Machine-learning estimates, not calculations

* Pm-3n W(111)/P63/mmc InSe(0001): ML-predicted r2SCAN+rVV10 (remark: this method failed a lab check: work of separation) separation work 2.28 J/m2
* Fm-3m Pd(111)/F-43m NiMnSb(110): ML-predicted r2SCAN+rVV10 separation work 3.55 J/m2
* Fm-3m ThP(100)/P63/mmc TiSe(10-10): ML-predicted r2SCAN+rVV10 separation work 0.88 J/m2
* P6/mmm CoSn(10-10)/Pmc21 AlGaN2(010) [wurtzite (10-10)]: ML-predicted r2SCAN+rVV10 (remark: this method failed a lab check: work of separation) separation work 1.93 J/m2
* Ag(001) on top of scheelite-type CaWO4(112): ML-predicted r2SCAN+rVV10 (remark: this method failed a lab check: a work of adhesion's change between two substrates) ideal work of separation (W_sep) 0.62 J/m2
* Cmcm SrSn(001) on P-3m1 Zr5Te6(10-11): ML-predicted r2SCAN+rVV10 separation work 0.75 J/m2
* R-3m SmSI(0001)/P-3m1 Pd3P2S8(0001): ML-predicted r2SCAN+rVV10 separation work 0.08 J/m2
* Fm-3m RbH(110)/Pnma LaInO3(100): ML-predicted r2SCAN+rVV10 separation work 0.93 J/m2
* Sc(0001) on top of Ga2O3(100) (β-gallia type): ML-predicted r2SCAN+rVV10 (remark: this method failed a lab check: a work of adhesion's change between two substrates) ideal work of separation (W_sep) 2.38 J/m2
* R-3m PtTe(0001)/Cmcm Pd3Te2(110): ML-predicted r2SCAN+rVV10 separation work 0.98 J/m2
* Pm-3m ScPd3(100)/Pmc21 AlInN2(100) [wurtzite (11-20)]: ML-predicted r2SCAN+rVV10 (remark: this method failed a lab check: work of separation) separation work 3.67 J/m2
* P4/mbm V3B2(110)/Fm-3m YSe(100): ML-predicted r2SCAN+rVV10 separation work 2.57 J/m2
* P63/mmc AlTi4N3(0001)/Pnma GdAlO3(001): ML-predicted r2SCAN+rVV10 (remark: this method failed a lab check: work of separation) separation work 2.37 J/m2
* Fm-3m ThGe(100)/I41/amd YVO4(110): ML-predicted r2SCAN+rVV10 (remark: this method failed a lab check: work of separation) separation work 1.05 J/m2
* Fm-3m Al(111)/Cmce CoGe2(111): ML-predicted r2SCAN+rVV10 separation work 1.87 J/m2
* Pnma Ca2Ge(100)/I41/amd YPO4(110): ML-predicted r2SCAN+rVV10 separation work 0.72 J/m2